## PtSi(101)/NaErS$_2$(0001)
ML-r²SCAN+rVV10 results
remark: this method failed a lab check
interfacial work of separation: 0.5 J/m²